SiGe covered by a-Si₀.₆Mg₀.₄O₁.₆
functional: ML-r²SCAN with hybrid band edges
remark: a learned potential made the glass; this method failed a lab check
electron barrier: 2.95 eV

Ti₂AlN(0001) (P6₃/mmc)/RbO(011) (Immm) interface
functional: ML-r²SCAN+rVV10 with HSE06 band edges
remark: this method failed a lab check
electron barrier: 2.79 eV

amorphous As77Y17Lu6 oxynitride with 24% N
functional: ML-r2SCAN
remark: a learned potential made the glass
static dielectric constant: 12.7

non-crystalline SiAlON (34.5 at.% Si, 7.1 at.% Al, 15.8 at.% O and 42.6 at.% N)
functional: ML-r²SCAN+rVV10
remark: a learned potential made the glass
Young's modulus: 212 GPa

a-ZrO₂ with a GaIr overlayer
functional: ML-r2SCAN
remark: a learned potential made the glass
unrelaxed work of separation: 1.35 J/m²

Pmmn Cu3Ge(100) on I41/amd Zr9S2(101)
functional: ML-r²SCAN+rVV10
remark: this method failed a lab check
work of separation: 3.20 J/m²

SrAu₂Si₂ (#139)
functional: ML-r2SCAN
bulk modulus: 95 GPa

magnesium chloride (0001) (P3̄m1)/gadolinium oxide (110) (Ia3̄)
functional: ML-r²SCAN+rVV10
remark: this method failed a lab check
work of separation: 0.26 J/m²

TaBi (I41md), (103) surface
functional: an ML model of the study of adsorption in HSE06 (starting from r²SCAN+rVV10's structures)
adsorption energy of CO by HSE06: -1.83 eV

non-crystalline aluminum titanium oxide (Al₀.₉Ti₀.₁O₁.₅₅)
functional: ML-r²SCAN+rVV10
remark: a learned potential made the glass
Young's modulus: 160 GPa

Li₂MoP (#194)
functional: ML-r2SCAN
formation energy: -0.42 eV per atom

CsNb₄Br₁₁ (#51), substitutional Se on the Br site, in the growth environment that most promotes this defect
functional: ML-r²SCAN+rVV10 with HSE06 band edges
remark: further charges may be stable
formation energy with Fermi level in mid gap: 0.33 eV

HfTi4N5 (R-3m)
functional: ML-r2SCAN
formation energy: -1.91 eV per atom

Ba₂ZnSb₂(010) (Ibam)/zirconia(001) (Pbca), coincidence cell 2
functional: ML-r²SCAN+rVV10 with HSE06 band edges
valence offset (film less substrate): 4.47 eV

potassium telluride (111) (Fm3̄m)/CaRh₃(111) (Pm3̄m)
functional: ML-r²SCAN+rVV10
remark: this method failed a lab check
work of separation: 0.86 J/m²

chromium(110) on Ga-terminated Ti₂GaC(0001) (211 MAX structure)
functional: ML-r²SCAN+rVV10
remark: this method failed a lab check
work of separation: 3.63 J/m²

non-crystalline InYON (26.4 at.% In, 14.2 at.% Y, 56.4 at.% O and 3 at.% N)
functional: ML-r²SCAN+rVV10
remark: a learned potential made the glass
formation energy: -2.40 eV/atom

C₁₄H₁₁NO (#2)
functional: ML-r2SCAN
electronic permittivity by r2SCAN: 3.17

niobium-germanium/zinc telluride (110) Schottky junction
functional: ML-r²SCAN with HSE06 band edges
remark: this method failed a lab check
electron barrier: 1.08 eV

RaCuC₂ (#129)
functional: ML-r²SCAN+rVV10
formation energy: 0.05 eV per atom

non-crystalline germanium zinc niobium oxide (Ge₀.₃₆Zn₀.₃₄Nb₀.₃O₁.₈₁)
functional: ML-r²SCAN+rVV10
remark: a learned potential made the glass
density: 4.69 g/cm³

ScIr on InGaP2(110)
functional: ML-r²SCAN with HSE06 band edges
remark: this method failed a lab check
electron barrier: 0.66 eV

ErNiSb(110) (F4̄3m)/Ga₂AsP(112) (P4̄m2) [zincblende (110)]
functional: ML-r²SCAN+rVV10 with HSE06 band edges
remark: 4f levels left out
valence offset (film less substrate): 0.52 eV

cadmium germanium nitride (CdGeN₂) (#26), (110)-oriented surface
functional: ML-r2SCAN
surface energy: 1.26 J/m²

V2O5 (Pmmn), Si on V's site
functional: ML-r²SCAN+rVV10 with HSE06 band edges
remark: further charges may be stable
transition level above valence band (0/-1): 1.98 eV

vanadium pentoxide (001) (P2₁/m)/yttrium orthovanadate (100) (I4₁/amd)
functional: ML-r²SCAN+rVV10 with HSE06 band edges
valence offset (film less substrate): -1.65 eV

ZrCu₂OsC (#225)
functional: ML-r2SCAN
mean linear thermal expansion at 300 K: 8.2 ppm/K

RbUAmO₆ (#74)
functional: ML-r2SCAN
electron effective mass: 7.1 electron masses

non-crystalline hafnium strontium zirconium oxide (Hf₀.₇₁Sr₀.₂₁Zr₀.₀₈O₁.₇₉)
functional: ML-r²SCAN+rVV10
remark: a learned potential made the glass
density: 7.98 g/cm³

HfPdCuGe (#70)
functional: ML-r2SCAN
plasma frequency: 3.38 eV

pentatitanium trisilicide (101̄0) (P6₃/mcm)/TaVO₅(100) (Pnma) interface
functional: ML-r²SCAN+rVV10 with HSE06 band edges
remark: this method failed a lab check
electron barrier: 0.05 eV

Fm-3m SrS(100) on F-43m BP(110)
functional: ML-r²SCAN+rVV10 with HSE06 band edges
valence offset (film less substrate): -0.22 eV